Surrogate-model predictions

I4/mcm Ta2Ni(110) on P-3m1 CaCd2As2(10-11) by surrogate r²SCAN+rVV10 (remark: this method failed a lab check: work of separation) => work of separation 2.53 J/m²